K3TlTiO2F4 in Cm, monoclinic by ML-r2SCAN => formation energy from the elements -2.84 eV per atom
Y3WN5 (10-10) surface in P63mc, hexagonal, from the bulk band edges by ML-r2SCAN => VBM depth below vacuum 3.66 eV
Ca3YIn2Ru18 (201) surface in P4/nbm, tetragonal by ML-BEEF-vdW, on RPBE's structures => ΔE_ads of H* (DFT, BEEF-vdW) -0.62 eV
ZnSiAsP in R3m, rhombohedral, temp. 300 K by ML-r2SCAN => lattice thermal conductivity without isotope scattering 28.7 W/(m K)